{"formula": "MoLu gate electrode on a-HfO2", "xc": "ML-r²SCAN", "remark": "a learned potential made the glass; this method failed a lab check", "effective work function [eV]": 3.35}
{"formula": "W3Hf on amorphous HfSiO4", "xc": "ML-r²SCAN", "remark": "a learned potential made the glass; this method failed a lab check", "effective work function [eV]": 4.05}
{"formula": "V3Os gate electrode on a-HfO2", "xc": "ML-r²SCAN", "remark": "a learned potential made the glass; this method failed a lab check", "effective work function [eV]": 3.87}
{"formula": "NMg on amorphous HfSiO4", "xc": "ML-r²SCAN", "remark": "a learned potential made the glass; this method failed a lab check", "effective work function [eV]": 3.85}
{"formula": "Be3Y gate electrode on a-SiO2", "xc": "ML-r²SCAN", "remark": "a learned potential made the glass; this method failed a lab check", "effective work function [eV]": 3.23}
{"formula": "Ni3Cr gate electrode on a-ZrO2", "xc": "ML-r²SCAN", "remark": "a learned potential made the glass; this method failed a lab check", "effective work function [eV]": 4.34}
{"formula": "Ti3W gate electrode on a-ZrO2", "xc": "ML-r²SCAN", "remark": "a learned potential made the glass; this method failed a lab check", "effective work function [eV]": 3.76}
{"formula": "CdTa gate electrode on a-Al2O3", "xc": "ML-r²SCAN", "remark": "a learned potential made the glass; this method failed a lab check", "effective work function [eV]": 3.84}